Estimates for ideal, clean interfaces

ML-predicted r²SCAN+rVV10 predicts that a tetragonal Hf2Ge(101)/tetragonal LaCuOSe(101) junction (remark: this method failed a lab check: work of separation) has a work of separation of 1.78 J/m².

ML-predicted r²SCAN+rVV10 predicts that Pnma PtGe(001) on Im-3m K(100) has a work of separation of 1.29 J/m².

ML-predicted r²SCAN+rVV10 predicts that P6/mmm VB2(10-11) on P6/mmm LaCu2(10-11) has a work of separation of 3.13 J/m².

ML-predicted r²SCAN+rVV10 predicts that a tetragonal MoO2(100)/monoclinic Pd7Se2(100) junction has a work of separation of 1.18 J/m².

ML-predicted r²SCAN+rVV10 gives Pmmn Ag3Sn(001) on Imma BaAg2(112) a work of separation of 1.5 J/m².

ML-predicted r²SCAN+rVV10 predicts that a cubic SrMnO3(100)/tetragonal Zr3GeO8(001) junction has a work of separation of 1.76 J/m².

ML-predicted r²SCAN+rVV10 predicts that a tetragonal BaTiO3(100)/orthorhombic PbCl2(100) junction has a work of separation of 0.43 J/m².

ML-predicted r²SCAN+rVV10 predicts that a hexagonal MnBi(10-10)/cubic TiN(100) junction has a work of separation of 0.75 J/m².

ML-predicted r²SCAN+rVV10 gives a NaCl-type HoAs(100)/tetragonal PbTiO3(100) junction (remark: this method failed a lab check: work of separation) a work of separation of 2.04 J/m².

ML-predicted r²SCAN+rVV10 predicts that a tetragonal CoPt(001)/cubic CaF2(111) junction (remark: this method failed a lab check: work of separation) has a work of separation of 0.58 J/m².

ML-predicted r²SCAN+rVV10 predicts that a trigonal Ti3O(10-10)/WC-type ZrTe(10-11) junction has a work of separation of 2.69 J/m².

ML-predicted r²SCAN+rVV10 gives the V-terminated V3Si(111) (A15 structure)–Cu(001) interface (remark: this method has passed no lab check, and failed one on pairs that react) a work of separation of 3.55 J/m².